A fitted model's guesses for real and hypothetical materials (not calculations):

compound; space group; functional; reflectivity (650 nm) [%]
Ca13Y3Zn7Cu12; Cm, no. 8; ML-r2SCAN; 70.7
V4Mo3Al; R3m, no. 160; ML-r2SCAN; 61.0
LaIrSnGe; P4/nmm, no. 129; ML-r2SCAN; 51.3
LaYZrCu4Si4; Pm, no. 6; ML-r2SCAN; 50.2
LaCaZn2; Amm2, no. 38; ML-r2SCAN; 62.5
Ni3ZnB; Pm-3m, no. 221; ML-r2SCAN; 61.8
Cu2HfMg; P6_3/mmc, no. 194; ML-r2SCAN; 47.8
Sc4GeAs3Se2; R-3m, no. 166; ML-r2SCAN+rVV10; 36.2
Rh7Ga3; C2/m; ML-r2SCAN; 66.3
W4CrCo6Si; P-3m1, no. 164; ML-r2SCAN; 60.2
Sr2ZnSn3; Fmmm, no. 69; ML-r2SCAN; 45.9
Y3Sc16Ge4BiSe8; P2/m; ML-r2SCAN+rVV10; 40.4
MgCa2Si3; Fddd, no. 70; ML-r2SCAN; 33.7
Y4Mg7Ag4Sn4Ru2; I4/mmm, no. 139; ML-r2SCAN; 51.0
SrIr6Sb3B; P-6m2, no. 187; ML-r2SCAN; 49.3
Y3Hf2Ti3Nb2N10; C2/m, no. 12; ML-r2SCAN; 70.0
Ga48Co9Cu12Ir2; Pm; ML-r2SCAN; 59.1
Mg5Zn2In4Co5; P2/m; ML-r2SCAN; 58.9
Sr2GaCuAs4; P3; ML-r2SCAN; 34.9
Ho4CSe3; Cmmm, no. 65; ML-r2SCAN; 23.1
Gd15TaIn2Ni4Mo2; P-4m2, no. 115; ML-r2SCAN; 54.1
Sr10Al13Zn3Ag12; Immm, no. 71; ML-r2SCAN; 60.3
ScCo6Al5; Cmmm, no. 65; ML-r2SCAN; 49.8
CaLaRh4Sn2; P4/mmm, no. 123; ML-r2SCAN; 52.0